| Compound | Symmetry | Method | Reflectance (dip in reflectance) [%] |
|---|---|---|---|
| AsBi2Te | I41/amd | ML-r2SCAN | 77.3 |
| CMnMo | P3m1 | ML-r2SCAN | 49.7 |
| BaFN2Sn | P4/nmm | ML-r2SCAN+rVV10 | 10.7 |
| Rh3RuSn2Y3 | C2/m | ML-r2SCAN | 47.2 |
| GaInY2 | P4/mmm | ML-r2SCAN | 56.1 |
| GaGeSn2Zn | P4/nmm | ML-r2SCAN | 78.0 |
| CoGa3Si2Y3 | P-62m | ML-r2SCAN | 49.0 |
| Ca3LaHf2N6 | P4mm | ML-r2SCAN | 15.4 |
| TiAu2Al2 | P4/nmm | ML-r2SCAN | 46.1 |
| BaMg4Sr5 | P4/mmm | ML-r2SCAN | 51.8 |
| AuRh2Sc | I4/mmm | ML-r2SCAN | 50.3 |
| Fe8O3Pd | I4/mmm | ML-r2SCAN | 44.6 |
| SeCuAs2 | Cmcm | ML-r2SCAN | 40.4 |
| Mg4Rh2GaBe | P-6m2 | ML-r2SCAN | 49.1 |
| Fe4Ir13LaZn3 | Cm | ML-r2SCAN | 62.0 |
| Sr2Au2SbP | P-6m2 | ML-r2SCAN | 39.5 |
| Ga2ORh10S | R3m | ML-r2SCAN | 59.0 |
| Cu2RhSi | R3m | ML-r2SCAN+rVV10 | 42.8 |
| Ba3Ga3Ge2Ru | P-62m | ML-r2SCAN | 44.1 |
| Sr2Ca6CoAu | Fm-3m | ML-r2SCAN | 52.6 |
| Tc4Ti2V3 | P-3m1 | ML-r2SCAN | 57.9 |
| TbCo2Al10 | Cmcm | ML-r2SCAN | 57.2 |
| AlCu7Pr4Si8 | R3m | ML-r2SCAN | 48.2 |
| Ba3CaPr4Pt8Sb8 | P-3m1 | ML-r2SCAN | 36.1 |